Estimates, from a fitted model

For each compound: ML-estimated energy of formation [eV/atom]; ML-estimated volume per atom [Å³]
Pa2CdO6 (Pbca, #61) -3.3 14.14
Th5Ge3 -0.77 26.9
Na2UP2S9 -0.9 24.9
UGe2Rh3 -0.71 16.36
Cl6NaPuRb2 -2.3 31.0
CaU 0.09 32.3
Li3Th 0.04 22.8
Sr2Th 0.08 45.3
ThSn -0.70 30.4
PoH8N2Cl6 -0.47 15.93
UCuO4 -2.5 12.98
Th6As23 -0.73 22.9
UNi3 -0.29 14.00
Cs8CePo3I24 -1.1 46.5
U6Al3Ag6Pt -0.15 21.0
O4U -2.6 16.34